{"compound": "tetragonal Ba2HfS4(001)/tetragonal CdZnTe2(100) [zincblende (110)] junction, coincidence cell 3", "method": "ML-r²SCAN+rVV10", "remark": "this method failed a lab check", "work of separation [J/m²]": 0.3}
{"compound": "Fr6Rb9Ca5Ni10F45", "space_group": "P-3m1", "method": "ML-DFT-r2SCAN", "mean electron mass [m_e]": 18}
{"compound": "amorphous Cu91Ba9 oxide", "method": "ML-r²SCAN+rVV10", "remark": "a learned potential made the glass", "density [g/cm³]": 5.6}
{"compound": "Cu2GaBSe4", "space_group": "I-4", "method": "ML-r²SCAN+rVV10", "shear modulus [GPa]": 40}
{"compound": "amorphous Se-Si-Ga-Te (15 at.% Si, 5 at.% Ga and 5 at.% Te, balance Se)", "method": "ML-r²SCAN+rVV10", "remark": "a learned potential made the glass", "density [g/cm³]": 4.0}
{"compound": "Mg3NiRh2Zn3", "space_group": "P-62m", "method": "ML-DFT-r2SCAN", "energy of formation [eV/atom]": -0.3}
{"compound": "Mg7NiO8", "space_group": "P4/nmm", "method": "ML-r²SCAN+U", "mean electron mass [m_e]": 9}
{"compound": "Zr2Sc13TiMnSb17", "space_group": "Pm", "method": "ML-r²SCAN+rVV10", "energy of formation [eV/atom]": -1.0}